Estimated by a model fitted to DFT

Formula  Theory  Remark  Interfacial work of separation [J m⁻²]
fluorite-type nickel disilicide (110)/bcc niobium(100)  surrogate r2SCAN+rVV10  -  3.72
tetragonal tristrontium silicate (100)/ε-ZnO2H2(001)  surrogate r2SCAN+rVV10  -  0.96
Pm-3m VRh3(110) on Fd-3m La2Zr2O7(110)  surrogate r2SCAN+rVV10  this method failed a lab check: work of separation  1.66
tetragonal iron platinum (100)/cubic ceria(110)  surrogate r2SCAN+rVV10  this method failed a lab check: work of separation  2.8
tetragonal Cs2HgO2(001)/cubic hafnium oxide (111)  surrogate r2SCAN+rVV10  -  0.32
rhombohedral lanthanum aluminate (01-12)/orthorhombic indium phosphate (011)  surrogate r2SCAN+rVV10  -  1.73
tetragonal dicobalt boride (110)/C15 MgCu2(100)  surrogate r2SCAN+rVV10  -  3.52
cubic lanthanum(100)/bcc tungsten(111)  surrogate r2SCAN+rVV10  -  3.55
tetragonal NbPd3(001)/hexagonal tantalum diboride (0001)  surrogate r2SCAN+rVV10  -  5.44
pyrite-type palladium diarsenide (100)/half-Heusler VFeSb(100)  surrogate r2SCAN+rVV10  this method failed a lab check: work of separation  2.8
Chevrel-phase Mo3Te4(01-12)/cubic sodium bromide (110)  surrogate r2SCAN+rVV10  this method failed a lab check: work of separation  0.3
marcasite-type osmium diantimonide (010)/hexagonal molybdenum diselenide (0001)  surrogate r2SCAN+rVV10  -  0.34
orthorhombic Ag2BaSnS4(001)/cubic thallium hexachloroplatinate (100)  surrogate r2SCAN+rVV10  -  0.4
D022 NbGa3(101)/hexagonal lead iodide (0001) [4H polytype]  surrogate r2SCAN+rVV10  this method failed a lab check: work of separation  0.5
PbFCl-type barium hydride bromide (001)/orthorhombic phosphorus(010)  surrogate r2SCAN+rVV10  -  0.22
molybdenum(110) on B-ended aluminium diboride-type yttrium diboride (0001)  surrogate r2SCAN+rVV10  this method has passed no lab check, and failed one on pairs that react  6.27